Rough figures, taken from calculations and perturbed at random.

What does approximate HSE06 give for the (+3/+1) transition level above the valence band of a complex of the oxygen vacancy and hydrogen in an interstitial position in anatase (titania) (remark: the atom fills the vacancy)? about 3.13 eV.
We report the approximate r2SCAN migration barrier in all three dimensions for platinum interstitial migration in zinc blende cadmium(II) telluride (F-43m, #216, q=0) as about 0.71 eV.
System: Co migration by the vacancy mechanism in Pt (Fm-3m, fcc, on Pt's site, paired with a vacancy of Pt) (remark: In r2SCAN the guest polarises the host, so that the supercell has 24 Bohr magnetons at the lowest form, and 20 at the saddle; The program warned of saddle_point at the lowest form or on the highest hop, so an electronic state may not be the lowest); functional: approximate r2SCAN; activation energy for diffusion (E$_{a}$): about 1.7 eV.
Turning to the tetragonal AlInAs$_{2}$(100) [zincblende (110)]/tetragonal MgSiAs$_{2}$(101) heterointerface, the approximate r2SCAN+rVV10 with HSE06 band edges valence-band offset (film minus the substrate) amounts to about 0.17 eV.
Our approximate r2SCAN estimate of the E$_{m}$ along [0 0 1] for molybdenum interstitial migration in corundum aluminium oxide (R-3c, #167, q=+2, unpaired electrons: 2) (remark: 1 of the search's elastic bands or relaxations gave no result, which could hide a lower path) is about 3.73 eV.
Question: For the Al$_{0.3125}$Ga$_{0.6875}$As$_{0.9375}$Sb$_{0.0625}$/In$_{x}$Al$_{1-x}$As (x = 0.125) heterojunction, pseudomorphic on InP(001), what is the conduction-band offset (second layer minus the first layer) in approximate HSE06+SOC? Answer: 0.2 eV.
The approximate HSE06 energy change on moving the impurity from bulk silicon to the interface for Se substituting for Ge or Si at the Ge/Si(111) heterointerface (1.95×10¹⁴ per cm²) is about 0.01 eV.
Note that the approximate r2SCAN (VASP, relaxed, force limit: 0.01) electron barrier height shift for boron in place of silicon on the film side of the interface between amorphous Ti$_{0.33}$(Si,Ge)0.67 and the underlying Si$_{0.5}$Ge$_{0.5}$ (site 10, surrounded by 6 Ti and 3 Si, sample 2) is -0.15 eV.
The approximate HSE06+SOC number for the conduction-band offset (second layer minus the first layer) of the Al$_{x}$Ga$_{1-x}$As (x = 0.125)/In$_{x}$Ga$_{1-x}$P (x = 0.5) heterojunction, pseudomorphic on GaAs(110) is about -0.1 eV.
The approximate r2SCAN number for the E$_{b}$ (energy cost of separating the pair) for Zn$_\text{Al}$[-1] + Zn$_\text{Al}$[0] ⇌ (Zn$_\text{Al}$-Zn$_\text{Al}$)[-1] of Zn on Al's site next to Zn on Al's site in alpha-Al2O3 (R-3c) is about -0.1 eV.
In the case of vacancy-assisted diffusion of substitutional cobalt on copper sites in fcc copper (Fm-3m, #225), the highest TS energy among impurity hops from approximate r2SCAN is 0.8 eV.
The approximate r2SCAN functional places the upper limit of the migration energy for three-dimensional diffusion for N migration by the interstitial mechanism in SiC (P63mc, 4H, charge -1) at about 3.46 eV.
The approximate HSE06 number for the metastable (+1/0) donor level below the conduction band of B on Si's site next to interstitial Si in diamond cubic Si (Fd-3m) is 0.73 eV.
